According to ML-r2SCAN+rVV10, amorphous Ge11Si89 (remark: a learned potential made the glass) has an energy of formation ΔEf of 0.20 eV atom⁻¹.

According to ML-r2SCAN+rVV10 with HSE06 band edges, a Sn(100) coating on MgF₂(101) has a Schottky barrier to the conduction band of 3.08 eV.